Estimates for ideal, clean interfaces

formula  theory  remark  work of separation per unit area [J/m^2]
P63/mmc Tc(10-11) on I41md TaAs(101)  ML-predicted r2SCAN+rVV10  -  4.49
hexagonal CuS(0001)/wurtzite-stannite Cu2HgSiS4(010) stack  ML-predicted r2SCAN+rVV10  this method failed a lab check: work of separation  0.84